crystal & theory & remark & gravimetric density [g/cc] \\
\hline
amorphous As45Sb25Te19Se11 & ML-r²SCAN+rVV10 & a learned potential made the glass & 5.4 \\
aluminum boron hafnium oxynitride glass (Al$_{0.37}$B$_{0.34}$Hf$_{0.29}$O$_{1.039}$N$_{0.404}$) & ML-r²SCAN+rVV10 & a learned potential made the glass & 5.2 \\